Approximate values from a learned model for materials that may not exist

MgRu2Te9 (P6/mmm); ML-r2SCAN; daylight through a 10 nm film 18 %
Rh2IrPt (P4/mmm); ML-r2SCAN; daylight through a 10 nm film 11 %
Ac3Mg8Nb2Mo3N16 (R-3m); ML-r2SCAN; daylight through a 10 nm film 64 %
Hf4Zn3NiPdAu3 (No. 6); ML-r2SCAN; daylight through a 10 nm film 23 %
Mn3Cr8Rh9N4 (No. 187); ML-r2SCAN; daylight through a 10 nm film 17 %
VMo14Cr (No. 123); ML-r2SCAN; daylight through a 10 nm film 14 %
Sr11Ni4Ag6 (C2/m); ML-r2SCAN; daylight through a 10 nm film 40 %
SrYMn4Si4 (R-3m); ML-r2SCAN; daylight through a 10 nm film 31 %
LaAl2Sn (No. 123); ML-r2SCAN; daylight through a 10 nm film 19 %
Ta4As3 (No. 12); ML-r2SCAN+rVV10; daylight through a 10 nm film 24 %
BiAg2Al3 (Cmcm); ML-r2SCAN; daylight through a 10 nm film 16 %
TaIn27Bi3PAu6 (P4/mmm); ML-r2SCAN; daylight through a 10 nm film 15 %